Surrogate-model predictions

surrogate r²SCAN+rVV10 gives body-centered cubic Na(110)/trigonal CaCd2P2(0001) (remark: this method failed a lab check: work of separation) a W_sep of 0.7 J m⁻². surrogate r²SCAN+rVV10 gives Ca(001) on PbO(001) (litharge structure) (remark: this method failed a lab check: a work of adhesion's change between two substrates) a W_sep of 0.5 J m⁻². surrogate r²SCAN+rVV10 gives R-3m Ti5Al2C3(0001) on R-3m PtTe(0001) a W_sep of 2.7 J m⁻². surrogate r²SCAN+rVV10 gives CsCl-type VTc(100)/rhombohedral KPrS2(10-14) (remark: this method failed a lab check: work of separation) a W_sep of 1.6 J m⁻². surrogate r²SCAN+rVV10 predicts that cubic LaSe(100)/cubic MgTe2(100) (remark: this method failed a lab check: work of separation) has a W_sep of 1 J m⁻². surrogate r²SCAN+rVV10 gives D03 LaMg3(100)/MgCu2-type NdPt2(110) a W_sep of 3 J m⁻². surrogate r²SCAN+rVV10 predicts that tetragonal HfH2(112)/polar orthorhombic ZrO2(100) (remark: this method failed a lab check: work of separation) has a W_sep of 1.5 J m⁻². surrogate r²SCAN+rVV10 gives Fm-3m YH2(111) on F-43m LuNiSb(100) (remark: this method failed a lab check: work of separation) a W_sep of 1.5 J m⁻². surrogate r²SCAN+rVV10 predicts that hexagonal AlB2(10-11)/tetragonal AgLaOS(102) (remark: this method failed a lab check: work of separation) has a W_sep of 1.3 J m⁻². surrogate r²SCAN+rVV10 predicts that Pm-3n V3Ge(100) on Fm-3m Cu(100) has a W_sep of 3.2 J m⁻². surrogate r²SCAN+rVV10 predicts that P63/mmc Zr(10-10) on P42/mnm RuO2(101) has a W_sep of 6.5 J m⁻². surrogate r²SCAN+rVV10 predicts that cubic FeNi3(100)/cubic SrO(100) (remark: this method failed a lab check: work of separation) has a W_sep of 1.2 J m⁻². surrogate r²SCAN+rVV10 predicts that tetragonal CuGaSe2(110)/rhombohedral BiFeO3(11-20) has a W_sep of 1.2 J m⁻². surrogate r²SCAN+rVV10 gives antifluorite Ir2P(111)/hexagonal Nb3Se4(10-10) a W_sep of 2 J m⁻². surrogate r²SCAN+rVV10 gives hexagonal NiSb(10-11)/hexagonal ZnS(10-10) [4H polytype] (remark: this method failed a lab check: work of separation) a W_sep of 1.4 J m⁻². surrogate r²SCAN+rVV10 predicts that P63/mmc V2AlC(0001) on Fm-3m Cs2PtCl6(100) (remark: this method failed a lab check: work of separation) has a W_sep of 0.7 J m⁻². surrogate r²SCAN+rVV10 predicts that hexagonal YSi2(11-20)/orthorhombic NiGe(001) has a W_sep of 1.8 J m⁻². surrogate r²SCAN+rVV10 predicts that P63/mmc Ti2GaC(0001) on Pm-3m Na3OCl(100) (remark: this method failed a lab check: work of separation) has a W_sep of 2.8 J m⁻². surrogate r²SCAN+rVV10 gives orthorhombic Pd3S(111)/cubic NbC(100) a W_sep of 2.7 J m⁻². surrogate r²SCAN+rVV10 gives trirutile ZnSb2O6(100)/cubic SrS(100) a W_sep of 0.8 J m⁻². surrogate r²SCAN+rVV10 gives cubic HoTl(100)/tetragonal SrNb4O6(001) a W_sep of 2.5 J m⁻². surrogate r²SCAN+rVV10 gives hexagonal perovskite Ba5Ta4O15(0001)/tetragonal PbClF(001) a W_sep of 0.3 J m⁻². surrogate r²SCAN+rVV10 gives monoclinic ScTaO4(010)/trirutile-type MgTa2O6(101) a W_sep of 1.4 J m⁻². surrogate r²SCAN+rVV10 predicts that Zr(0001) on top of fluorite-structured PbF2(111) (remark: this method failed a lab check: a work of adhesion's change between two substrates) has a W_sep of 2.3 J m⁻². surrogate r²SCAN+rVV10 gives P42/mmc PtS(110) on Imm2 SrSi6N8(110) a W_sep of 2.3 J m⁻². surrogate r²SCAN+rVV10 gives P4/mmm TiAlN2(110) [rock salt (100)] on Ibam SiSe2(010) (remark: this method failed a lab check: work of separation) a W_sep of 0.5 J m⁻². surrogate r²SCAN+rVV10 gives Fm-3m Rb2TeCl6(100) on Fm-3m KI(100) a W_sep of 0.2 J m⁻². surrogate r²SCAN+rVV10 predicts that chalcopyrite MgGeP2(101)/tetragonal AgAlS2(101) has a W_sep of 1.2 J m⁻². surrogate r²SCAN+rVV10 predicts that orthorhombic LaRh(010)/tetragonal TiAlN2(110) [rock salt (100)] has a W_sep of 1.8 J m⁻². surrogate r²SCAN+rVV10 gives trigonal GeO2(10-11)/tetragonal Rb2CaH4(001) a W_sep of 1.2 J m⁻². surrogate r²SCAN+rVV10 predicts that tetragonal MoSi2(110)/orthorhombic CuTe(001) has a W_sep of 1.1 J m⁻². surrogate r²SCAN+rVV10 gives cubic ZrN(100)/monoclinic Cu6Sn5(110) a W_sep of 1.6 J m⁻².